Estimated by a model fitted to DFT

hexagonal Ti2InN (0001)/monoclinic Pt3Si (110) junction | ML-r2SCAN+rVV10 | work of interfacial separation: 5.45 J/m2
film of Al (111) on CaO (001) | ML-r2SCAN+rVV10 (remark: this method failed a lab check: a work of adhesion's change between two substrates) | work of separation (WoS): 0.94 J/m2
tetragonal YB4 (100)/hexagonal Zr5Si3 (0001) junction | ML-r2SCAN+rVV10 | work of interfacial separation: 3.85 J/m2
CuAu-I-type MnPt (110)/monoclinic NbSe3 (10-1) junction | ML-r2SCAN+rVV10 | work of interfacial separation: 1.26 J/m2
film of Be (0001) on Sn-terminated CaSnO3 (010) | ML-r2SCAN+rVV10 (remark: this method failed a lab check: a work of adhesion's change between two substrates) | work of separation (WoS): 2.35 J/m2
P4/nmm TaMoN(001) on P2/c ZnWO4(111) | ML-r2SCAN+rVV10 (remark: this method failed a lab check: work of separation) | work of interfacial separation: 1.2 J/m2
Pnnm CrB4(001) on F-43m BAs(110) | ML-r2SCAN+rVV10 (remark: this method failed a lab check: work of separation) | work of interfacial separation: 2.95 J/m2
cubic Ti2C (100)/tetragonal Hf3Te2 (001) junction | ML-r2SCAN+rVV10 | work of interfacial separation: 1.08 J/m2
cubic TiC (100)/cubic CaTe (100) junction | ML-r2SCAN+rVV10 (remark: this method failed a lab check: work of separation) | work of interfacial separation: 0.5 J/m2
film of La (111) on baddeleyite-structured ZrO2 (111) | ML-r2SCAN+rVV10 (remark: this method failed a lab check: a work of adhesion's change between two substrates) | work of separation (WoS): 1.6 J/m2
Fm-3m Ag(100) on Pm-3m VIr3(100) | ML-r2SCAN+rVV10 | work of interfacial separation: 3.65 J/m2
orthorhombic Rb2PtS2 (011)/rhombohedral RbIO3 (11-20) junction | ML-r2SCAN+rVV10 | work of interfacial separation: 0.53 J/m2
tetragonal ZrH2 (101)/tetragonal AgAlSe2 (103) junction | ML-r2SCAN+rVV10 (remark: this method failed a lab check: work of separation) | work of interfacial separation: 1.36 J/m2
hexagonal Ti (10-11)/face-centered cubic Pd (100) junction | ML-r2SCAN+rVV10 | work of interfacial separation: 5.9 J/m2
film of Au (111) on W-terminated W2B (001) | ML-r2SCAN+rVV10 (remark: this method has passed no lab check, and failed one on pairs that react) | work of separation (WoS): 3.94 J/m2
orthorhombic BaAg2 (121)/C49 ZrSi2 (001) junction | ML-r2SCAN+rVV10 | work of interfacial separation: 1.51 J/m2
I4/mmm ZrH2(101) on I4/mmm Gd2BiO2(001) | ML-r2SCAN+rVV10 | work of interfacial separation: 1.76 J/m2
cubic ZnSe (111)A/cubic PbTe (111) junction | ML-r2SCAN+rVV10 | work of interfacial separation: 0.41 J/m2
D03 LaMg3 (100)/fcc Cu (100) junction | ML-r2SCAN+rVV10 | work of interfacial separation: 2.29 J/m2
tetragonal VNi3 (001)/cubic Mo3Ge (100) junction | ML-r2SCAN+rVV10 | work of interfacial separation: 5 J/m2
I-42m V3S(101) on Fm-3m Th(100) | ML-r2SCAN+rVV10 | work of interfacial separation: 2.76 J/m2
hexagonal Zr5Ge3 (10-10)/tetragonal InGaP2 (112) [zincblende (110)] junction | ML-r2SCAN+rVV10 (remark: this method failed a lab check: work of separation) | work of interfacial separation: 2.69 J/m2
cubic LuMg (100)/tetragonal WSi2 (001) junction | ML-r2SCAN+rVV10 | work of interfacial separation: 3.68 J/m2
face-centered cubic Pd (100)/tetragonal CdGeAs2 (101) junction | ML-r2SCAN+rVV10 (remark: this method failed a lab check: work of separation) | work of interfacial separation: 2.46 J/m2